the In0.25Al0.1875Ga0.5625As/AlP0.25As0.75 interface, coherently strained to (001)-oriented In0.6875Al0.3125As was studied in ML-HSE06+SOC (remark: this method failed a lab check), where its electron barrier from the first layer into the second equals 0.26 eV.